Read every value below as a machine-learned estimate of what the stated method would give, not as a calculation or measurement. Some random noise has been added.

For an extra Cl atom between lattice sites attached to the vacancy-centred Si2V cluster in germanium (remark: all defects neutral), ML-predicted HSE06 gives the binding energy of the added interstitial as 2.9 eV.
For a cluster of four Mg substituted next to a vacancy in silicon after capturing interstitial Mn, the interstitial binding energy (relative to the existing neutral cluster and a distant neutral interstitial, positive if bound) at the ML-predicted HSE06 level of theory is 2.57 eV.
For a pair of adjacent defects in SiGe, ordered as zinc blende (the real alloy is random) comprising Pt occupying one Ge site and a single Ta atom replacing Ge, ML-predicted HSE06 gives the pair dissociation energy (energy needed to split the neutral pair into isolated neutral defects) as about 1.7 eV.
The ML-predicted HSE06 result for the binding energy of Ba substituting for Ge in the first coordination shell of P substituting for Ge in SiGe, ordered as zinc blende (the real alloy is random) (remark: all defects neutral) is 1.34 eV.
The ML-predicted HSE06 number for the binding energy (neutral pair relative to its separate neutral parts, positive if bound) of germanium with one Br atom in place of a host Ge atom sitting right next to interstitial Ag is 1.93 eV.
The ML-predicted HSE06 result for the binding energy (drop in energy from two distant neutral defects to one neutral pair) of substitutional Ti on the Ge site immediately neighbouring the Re-on-Ge substitution in Ge is 1.1 eV.
Applied to the N interstitial trapped by a complex of one vacancy and two Sn on adjoining lattice sites in germanium, ML-predicted HSE06 gives the incremental binding energy (separate cluster and interstitial minus the combined complex, all neutral) as about 3.14 eV.
The short answer is that the ML-predicted HSE06 attachment energy (one extra neutral interstitial joining a neutral cluster, positive if bound) for Co at an interstitial site held at the vacancy-centred P3V cluster in silicon is 3.2 eV.
The ML-predicted HSE06 data give the pair binding strength (energy by which the neutral pair lies below its separate neutral constituents) for the nearest-neighbour configuration of one vanadium atom in place of a host Ge atom and In occupying one Ge site in germanium as 0.43 eV.
The ML-predicted HSE06 result for the incremental interstitial binding energy of germanium containing the O interstitial attached to a complex of one vacancy and three Te on adjoining lattice sites (remark: all defects neutral) is 0.8 eV.
The ML-predicted HSE06 functional places the sequential binding energy (energy with which the preformed neutral cluster holds one further neutral interstitial) for Ti at an interstitial site bound to a vacancy with four In on neighbouring lattice sites in silicon at 0.9 eV.
Applied to Ge (Fd-3m) containing one Mo atom in an interstitial position attached to the dopant-decorated vacancy C3V, ML-predicted HSE06 gives the interstitial trapping energy (energy before capture minus energy after, neutral charge states throughout) as about 4.4 eV.
Method: ML-predicted HSE06; property: defect-pair binding energy; structure: a vacancy left by a missing Ge atom as a nearest neighbour of vanadium occupying one Si site in SiGe (remark: all defects neutral); value: 1.9 eV.
The ML-predicted HSE06 number for the total cluster binding energy of a cluster of two Bi and one C substituted next to a vacancy in Si (Fd-3m) (remark: all defects neutral) is 4.5 eV.
For the binding energy of the added interstitial for a vacant site bordered by two C in substitutional positions in Si (Fd-3m) with a single Ni interstitial attached (remark: all defects neutral), the ML-predicted HSE06 value is 2.36 eV.
For a system consisting of Si (Fd-3m) containing a single Zr atom replacing Si and a substitutional Sn atom as nearest neighbours (remark: all defects neutral), the ML-predicted HSE06 pair binding energy is 0.71 eV.
In the ML-predicted HSE06 description of the Sb_Ge substitutional defect and Ta at a site normally held by Ge in adjacent positions in the SiGe (F-43m) lattice (remark: all defects neutral), the pair binding energy is 0.41 eV.
Turning to the nearest-neighbour configuration of N occupying one Ge site and one H atom in place of a host Si atom in SiGe, ordered as zinc blende (the real alloy is random), the ML-predicted HSE06 binding energy (neutral pair relative to its separate neutral parts, positive if bound) amounts to 1.95 eV.
